These calculated values have been blurred a little, so none is exact.

With exchange and correlation described by approximate HSE06, the band offset shift (Si₀.₅Ge₀.₅ − Ge) for Sn in place of Ge or Si at the interface of Si0.5Ge0.5 on Ge(001) (1.55×10¹⁴ per cm²) (remark: the alloy is an ordered stand-in) is about 0.01 eV.
According to approximate r2SCAN, the change in band lineup (In₀.₅Ga₀.₅P minus GaAs) for substitutional Bi on the As or P site at the In₀.₅Ga₀.₅P/GaAs(001) heterointerface (1.56×10¹⁴ per cm²) equals about 0.0 eV.
The table lists the approximate r2SCAN band offset shift (Si₀.₅Ge₀.₅ − Si) for Pb substituting for Ge or Si at the Si₀.₅Ge₀.₅/Si(001) heterointerface (0.84×10¹⁴ per cm²) (remark: the alloy is an ordered stand-in) as -0.03 eV.
For a system consisting of N in place of Ge or Si at the interface of Si0.75Ge0.25 on Si(001) (1.69×10¹⁴ per cm²) (remark: another sort of site lies lower; the alloy is an ordered stand-in; a nearly equal site gives another shift), the approximate HSE06 band offset shift (Si₀.₇₅Ge₀.₂₅ − Si) is about 0.1 eV.
System: the In₀.₅Al₀.₅P/In₀.₅Ga₀.₅P(001) heterojunction with an interfacial H interstitial (1.55×10¹⁴ per cm²); functional: approximate r2SCAN; change in band lineup (In₀.₅Al₀.₅P minus In₀.₅Ga₀.₅P): about -0.01 eV.
We report the approximate r2SCAN change in band lineup (AlN minus GaN) for the AlN/GaN(0001) heterojunction with an interfacial As_N defect (0.71×10¹⁴ per cm²) as about -0.1 eV.
Note on the In₀.₂₅Ga₀.₇₅As/GaAs(001) heterojunction with an interfacial N_As defect (1.56×10¹⁴ per cm²): change in band lineup (In₀.₂₅Ga₀.₇₅As minus GaAs) with approximate r2SCAN is about 0.03 eV.
Next is substitutional In on the Al or Ga site at the AlAs/GaAs(001) heterointerface (0.78×10¹⁴ per cm²), where approximate r2SCAN puts the change in band lineup (AlAs minus GaAs) at about 0.02 eV.
We consider the In₀.₅Al₀.₅As/InP(001) heterojunction with an interfacial Cl interstitial (1.43×10¹⁴ per cm²) (remark: a nearly equal site gives another shift), for which the approximate r2SCAN change in band lineup (In₀.₅Al₀.₅As minus InP) is -0.1 eV.
What does approximate r2SCAN give for the change in band lineup (In₀.₅Al₀.₅As minus InP) of substitutional Sc on the Al or In site at the In₀.₅Al₀.₅As/InP(001) heterointerface (1.43×10¹⁴ per cm²)? 0.01 eV.
The band offset shift (Si₀.₇₅Ge₀.₂₅ − Si) for N substituting for Ge or Si at the Si₀.₇₅Ge₀.₂₅/Si(001) heterointerface (0.84×10¹⁴ per cm²) (remark: another sort of site lies lower; the alloy is an ordered stand-in; a nearly equal site gives another shift), according to approximate r2SCAN, is 0.00 eV.
The approximate HSE06 number for the change in band lineup (AlAs minus GaAs) of the AlAs/GaAs(001) heterojunction with an interfacial H interstitial (1.56×10¹⁴ per cm²) (remark: a nearly equal site gives another shift) is about -0.12 eV.
Going by approximate HSE06, the change in band lineup (In₀.₂₅Ga₀.₇₅N minus GaN) for the In₀.₂₅Ga₀.₇₅N/GaN(0001) heterojunction with an interfacial P_N defect (2.85×10¹⁴ per cm²) should be about -0.2 eV.
When tin occupying the germanium site at the interface of GaAs grown on (001)-oriented germanium (0.78×10¹⁴ per cm²) is treated with approximate r2SCAN, the band offset shift (GaAs − Ge) is about -0.01 eV.
Using approximate r2SCAN, we find that the shift in band alignment of germanium with respect to Si₀.₂₅Ge₀.₇₅ for the Ge/Si₀.₂₅Ge₀.₇₅(001) heterojunction with an interfacial Ge or Si atom replaced by C (1.59×10¹⁴ per cm²) (remark: the alloy is an ordered stand-in) is 0.00 eV.
In this work, the change in band lineup (Al₀.₂₅Ga₀.₇₅As minus GaAs) for substitutional Sc on the Al or Ga site at the Al₀.₂₅Ga₀.₇₅As/GaAs(001) heterointerface (1.56×10¹⁴ per cm²) at the approximate r2SCAN level is about 0.0 eV.
In the approximate HSE06 description of Al in place of Ga at the interface of InAs on GaSb(001) (1.33×10¹⁴ per cm²), the change in band lineup (InAs minus GaSb) is -0.02 eV.
Within approximate HSE06, the change in band lineup (In₀.₂₅Ga₀.₇₅N minus GaN) for substitutional Fe on the Ga or In site at the In₀.₂₅Ga₀.₇₅N/GaN(0001) heterointerface (2.85×10¹⁴ per cm²) (remark: a nearly equal site gives another shift) comes to -0.04 eV.
